These calculated values have been blurred a little, so none is exact

- polar orthorhombic HfO2, C_O-Ta_Hf complex: approximate HSE06 transition level below conduction band (-1/-3) 0.61 eV
- α-Al2O3, C on O's site next to Si on Al's site: approximate HSE06 binding energy of the complex formed via C_O(-1) + Si_Al(+1) → C_O–Si_Al(0) 1.52 eV
- zinc-blende ZnSe [F-43m], Cl_Se-H_i pair: approximate HSE06 binding energy (positive if they attract) (between neutral defects) 2.4 eV
- α-quartz SiO2, Ge in place of one Si atom next to a P_Si substitution: approximate HSE06 (remark: the host may rearrange around Ge_Si–P_Si(-1)) binding energy (positive if they attract) (Ge_Si(0) + P_Si(-1) → Ge_Si–P_Si(-1)) 0.87 eV
- orthorhombic Si2N2O, P on the Si sublattice directly beside the C-on-N substitution: approximate HSE06 defect-pair binding energy for C_N(-1) + P_Si(-1) → C_N–P_Si(-2) -0.05 eV
- beta-Ga2O3, aluminum replacing a gallium atom paired with a lithium interstitial: approximate HSE06 binding energy (attraction positive) for Al_Ga(0) + Li_i(+1) → Al_Ga–Li_i(+1) -0.79 eV
- hexagonal La2O3, nearest-neighbor pair of the O vacancy and Sr replacing a La atom: approximate HSE06 energy gain upon Sr_La(-1) + v_O(+2) → Sr_La–v_O(+1) 0.34 eV
- TiC, Zr(Ti) diffusing via V(Ti), rock-salt: approximate r2SCAN (remark: The C atoms round a vacancy of Ti can bond to each other in many ways, of which a search meets only some) rate-limiting migration barrier (in all three dimensions) 5.33 eV
- cubic Y2O3 [Ia-3], N_O substitution: approximate HSE06 +4/+2 ionization level above the VBM 1.58 eV
- 4H-SiC, Al_Si-H_i pair: approximate HSE06 neutral binding energy 3.34 eV
- monoclinic ZrO2, N_O-Sr_Zr pair: approximate HSE06 defect-pair binding energy for N_O(-1) + Sr_Zr(-2) → N_O–Sr_Zr(-3) -0.73 eV
- silicon, complex of interstitial C and an extra, interstitial O atom: approximate HSE06 binding energy for C_i(0) + O_i(0) → C_i–O_i(0) 1.74 eV
- Ge [Fd-3m], Mo(i) [+1], diamond-cubic, unpaired electrons: 1: approximate r2SCAN (remark: The search reached its limit of time before it had tried every likely hop, so a lower path is likelier than usual; The program warned of excitonic_instability at the lowest form or on the highest hop, so an electronic state may not be the lowest; If the spin changes on the way, to 3 unpaired electrons, the barrier in r2SCAN could be as low as 0.68 eV; If the spin changes on the way, to 5 unpaired electrons, the barrier in r2SCAN in the smaller cell could be as low as 0.83 eV) migration barrier (in all three dimensions) 0.72 eV
- wurtzite AlN, C on N's site next to C on N's site: approximate HSE06 (remark: C_N–C_N(+3) may not be converged) charge transition level (+3/+2) below the conduction band minimum 4.76 eV
- HfZrO4 [Pc], V_O defect adjacent to a vacancy on the O sublattice, an ordered alloy: approximate HSE06 ε(+1/0) referenced to the valence band edge 4.33 eV
- CuAu-I ordered InGaAs2 [P-4m2], first-neighbour pair formed by the Si_In substitutional defect and a single As vacancy, an ordered alloy: approximate HSE06 (remark: the host may rearrange around Si_In–v_As(0)) stabilization energy of the pair in Si_In(+1) + v_As(+1) + 2 e⁻ → Si_In–v_As(0) -0.3 eV